A machine-learned model estimated all of the following values to approximate the stated functional; they are not calculations or measurements. Some random noise has been added.

Result for a single Ge atom replacing Zn and interstitial W on neighbouring sites in ZnS (F-43m), estimated HSE06 level, binding energy (separated minus paired, all defects neutral): about 1.9 eV.
The short answer is that the estimated HSE06 neutral-pair binding energy (positive when the pair is more stable than its separate neutral parts) for S on the O sublattice adjacent to one O atom in an interstitial position in HfZrO4 (Pc) is about 0.62 eV.
With the estimated HSE06 functional, the binding energy (energy released when two neutral defects form a neutral pair) for ZnSe containing the Nb interstitial and S occupying one Se site as nearest neighbours works out to 0.41 eV.
We consider a complex of one Cr atom in place of a host Al atom and the Cr interstitial at nearest-neighbour separation in AlN (P63mc), for which the estimated HSE06 binding energy (energy released when two neutral defects form a neutral pair) is about 2.34 eV.
With the estimated HSE06 functional, the binding energy for a single Ni interstitial with one C atom in place of a host O atom as its nearest neighbour in cuprite Cu2O (remark: all defects neutral) works out to about 2.91 eV.
The entry for C at an interstitial site as a nearest neighbour of N substituting for P in GaP (F-43m) records the estimated HSE06 neutral-state binding energy as 2.47 eV.
Within the estimated HSE06 approximation, the association energy (energy released on pairing, with all species neutral) for the 1NN complex of Se on the O sublattice with the Br_O substitutional defect in HfSiO4 (I41/amd) takes the value about -0.1 eV.
The neutral-pair binding energy (positive when the pair is more stable than its separate neutral parts) that estimated HSE06 assigns to one P atom in place of a host O atom paired with an interstitial Zn atom at nearest-neighbour distance in La2O3 is 3.9 eV.
Within estimated HSE06, the binding energy (cost of moving the two defects far apart, all species neutral) for substitutional Au on the N site and interstitial F in adjacent positions in the orthorhombic Si2N2O lattice comes to about 2.6 eV.
When one N atom in an interstitial position in the first coordination shell of Cl at a site normally held by O in α-Al2O3 is treated with estimated HSE06, the pair binding energy (energy of the isolated neutral defects minus that of the neutral pair) is 3.58 eV.
The binding energy obtained with estimated HSE06 for the nearest-neighbour pair of the Ti vacancy and substitutional Se on the O site in tetragonal SrTiO3 (remark: all defects neutral) is about 4.1 eV.
